Estimated by a model fitted to DFT

cubic ScSb(100)/bcc Ta(111) stack; ML-estimated r2SCAN+rVV10; ideal work of separation: 2.33 J/m^2
defect chalcopyrite ZnIn2Te4(100)/half-Heusler NbFeSb(110) stack; ML-estimated r2SCAN+rVV10; ideal work of separation: 1.64 J/m^2
P63/mcm Ti5Si3(0001) on P4/mmm NbIr(101); ML-estimated r2SCAN+rVV10; ideal work of separation: 4.33 J/m^2
hexagonal Ru(0001)/B2 HoRh(100) stack; ML-estimated r2SCAN+rVV10; ideal work of separation: 4.35 J/m^2
cubic LaRh2(100)/hexagonal Ru(10-10) stack; ML-estimated r2SCAN+rVV10; ideal work of separation: 3.97 J/m^2
hexagonal YCu5(10-10)/cubic Ca(100) stack; ML-estimated r2SCAN+rVV10; ideal work of separation: 1.96 J/m^2
tetragonal TaAs(101)/tetragonal Hf2Ge(101) stack; ML-estimated r2SCAN+rVV10; ideal work of separation: 2.87 J/m^2
cubic Fe(111)/cubic AcH2(111) stack; ML-estimated r2SCAN+rVV10; ideal work of separation: 2.8 J/m^2